{"formula": "YCuSe2", "sg": "P3m1", "xc": "ML-HSEsol", "ΔHf [eV/atom]": -1.45}
{"formula": "β-In0.25Ga1.75O3/β-AlIn0.25Ga0.75O3 on β-Al1.5Ga0.5O3(010)", "xc": "an ML model of a dielectric-dependent hybrid+SOC", "remark": "this method failed a lab check", "conduction band offset Ec(second layer) − Ec(first layer) [eV]": 0.92}
{"formula": "junction between AlAs and InP (substrate: InP(110))", "xc": "ML-HSE06+SOC", "remark": "this method failed a lab check", "conduction band offset Ec(second layer) − Ec(first layer) [eV]": -0.44}
{"formula": "Ga4TiO8", "sg": "C2/m, #12", "case": "Cs interstitial, in the growth regime where the defect forms most readily", "xc": "ML-r2SCAN with HSE06 band edges", "remark": "further charges may be stable", "defect formation energy E^f for a mid-gap Fermi level [eV]": 1.52}
{"formula": "Y3MgGaSe7", "sg": "P63, #173", "xc": "ML-r2SCAN+rVV10", "ΔHf [eV/atom]": -1.76}
{"formula": "Co2AlAg", "sg": "Fm-3m", "xc": "ML-DFT (r2SCAN)", "resistivity ρ at 300 K [uOhm cm]": 8.7}
{"formula": "AuGa contact on AlP(110)", "xc": "ML-r2SCAN with HSE06 band edges", "remark": "this method failed a lab check", "n-SBH [eV]": 0.98}
{"formula": "YFe4CoRe", "sg": "Imma, #74", "case": "(121)-oriented surface", "xc": "ML-DFT (r2SCAN)", "vacuum work function [eV]": 3.81}
{"formula": "a-Si–Y–Al–O (17.9 at.% Si, 14.2 at.% Y, 4.4 at.% Al and 63.6 at.% O)", "xc": "ML-r2SCAN+rVV10", "remark": "a learned potential made the glass", "dens. [g/cm^3]": 3.65}
{"formula": "CaV2O6", "sg": "Pnma, #62", "case": "neutral O vacancy, O-rich", "xc": "ML-DFT (r2SCAN)", "formation energy [eV]": 3.11}
{"formula": "BaZnOTe", "sg": "Cmcm", "xc": "ML-r2SCAN+rVV10", "electron effective mass [m₀]": 0.37}
{"formula": "La2NiZn7", "sg": "P4mm, #99", "xc": "ML-DFT (r2SCAN)", "shear modulus μ [GPa]": 20.6}
{"formula": "MnRuSn", "sg": "P4/nmm, #129", "case": "(101)-oriented surface", "xc": "ML-RPBE", "RPBE Ead(CO) [eV]": -1.82}
{"formula": "LiAgO", "sg": "I4/mmm, #139", "xc": "ML-DFT (r2SCAN)", "remark": "without LO-TO splitting", "highest-frequency Γ mode without LO–TO splitting [cm-1]": 579}
{"formula": "K2PuS3", "sg": "C2/m, #12", "xc": "ML-r2SCAN+rVV10", "electron effective mass [m₀]": 13.0}
{"formula": "junction between AlAs1−xSbx (x = 0.25) and In0.125Ga0.875As0.6875Sb0.3125 (substrate: GaAs(001))", "xc": "ML-HSE06+SOC", "remark": "this method failed a lab check", "conduction band offset Ec(second layer) − Ec(first layer) [eV]": -0.05}
{"formula": "β-Al0.25In0.5Ga1.25O3/β-Al1.5In0.5O3 on β-Ga2O3(001)", "xc": "an ML model of a dielectric-dependent hybrid+SOC", "remark": "this method failed a lab check", "valence band offset Ev(first layer) − Ev(second layer) [eV]": 0.46}
{"formula": "a-La–Ta–Y–O–N (32.3 at.% La, 7.9 at.% Ta, 1.2 at.% Y, 35.7 at.% O and 22.8 at.% N)", "xc": "ML-r2SCAN+rVV10", "remark": "a learned potential made the glass", "dens. [g/cm^3]": 6.69}
{"formula": "Ta4RhSi", "sg": "P4/mcc", "case": "Si and Rh on each other's sites, charge: 0", "xc": "ML-DFT (r2SCAN)", "formation energy of a close antisite pair [eV]": 0.61}
{"formula": "C49 ZrSi2(010) on top of spinel ZnCr2O4(100)", "xc": "ML-r2SCAN+rVV10 with HSE06 band edges", "remark": "this method failed a lab check", "n-SBH [eV]": 2.00}
{"formula": "ScRh contact on Si(110)", "xc": "ML-r2SCAN with HSE06 band edges", "remark": "this method failed a lab check", "n-SBH [eV]": 0.36}
{"formula": "Cr3Sn2S8", "sg": "C2/m, #12", "xc": "ML-DFT (r2SCAN)", "ΔHf [eV/atom]": -0.76}
{"formula": "amorphous In64Ga32Zr4 oxide", "xc": "ML-DFT (r2SCAN)", "remark": "a learned potential made the glass", "static dielectric constant ε0": 15.2}
{"formula": "Cd(10-10)/1L SnS", "xc": "ML-r2SCAN+rVV10 with HSE06 band edges", "remark": "this method failed a lab check", "n-SBH [eV]": 0.84}